Machine-learning estimates, not calculations

formula & space group & case & method & remark & result \\
\hline
HfO2 & Pca21 & Mn_Hf-Te_O complex & surrogate HSE06 & shallow levels aren't counted & -2/-3 thermodynamic level (from VBM) 4.88 eV \\
4H-SiC & P63mc & complex of a H_C substitution and Mg in place of one Si atom & surrogate HSE06 & shallow levels aren't counted & (-1/-2) level measured from the valence band maximum 2.05 eV \\
alpha-quartz SiO2 & P3221 & H_i-K_i pair & ML-HSE06 & shallow levels aren't counted & (+2/0) level measured from the valence band maximum 3.71 eV \\
HfZrO4 & Pc & La on Zr's site next to interstitial O, an ordered alloy & estimated HSE06 & shallow levels aren't counted & transition level above valence band (+1/-1) 1.19 eV \\
monoclinic ZrO2 & P21/c & complex of Cd at a Zr site and Si replacing an O atom & ML-HSE06 & shallow levels aren't counted & +4/+2 level relative to the VBM 2.54 eV \\
Cu2O & Pn-3m & Sr occupying one Cu site immediately neighbouring the Sc_Cu substitutional defect & surrogate HSE06 & shallow levels aren't counted & ε(+2/+1) referenced to the valence band edge 1 eV \\
α-Al2O3 & - & complex of Be at an Al site and a Sc_Al substitution & ML-predicted HSE06 & shallow levels aren't counted & location of ε(0/-1) above the valence band edge 1.29 eV \\
wurtzite BeO & - & one Cu atom in place of a host Be atom and a single N interstitial side by side & estimated HSE06 & shallow levels aren't counted & transition level above valence band (0/-1) 3.7 eV \\